MnMo₂O₆ in C2/m, at 300 kelvin by ML-r2SCAN+U → lattice thermal diffusivity 2.08 mm²/s
Ca₂Au₃RuO₆ in C2/m, at 300 kelvin by ML-r2SCAN → lattice thermal diffusivity 3.90 mm²/s